Calculated results with some random noise added

Within approximate HSE06 hybrid DFT, a defect pair of an O vacancy and Sr on the Hf site (V_{O}–Sr_{Hf}) in ferroelectric orthorhombic hafnium oxide is found to have a (2-/4-) CTL above the VBM of 5.73 eV.
A defect pair of a native O interstitial and a native O interstitial (Oᵢ–Oᵢ) in corundum (alumina) was studied in approximate HSE06 hybrid DFT, where its pair binding energy (Oᵢ (q = -2) + Oᵢ (q = 0) ⇌ (Oᵢ-Oᵢ) (q = -2), positive if bound) equals 1.13 eV.
Within approximate HSE06 hybrid DFT, Ta on Zr's site next to a vacancy of O in monoclinic ZrO2 (space group P21/c) is found to have a (0/1-) CTL above the VBM of 4.92 eV.
Within approximate HSE06 hybrid DFT, a defect pair of S on the N site and Al on the Ga site (S_{N}–Al_{Ga}) in gallium nitride (GaN) is found to have a pair binding energy (neutral pair from neutral constituents, positive if bound) of -0.08 eV.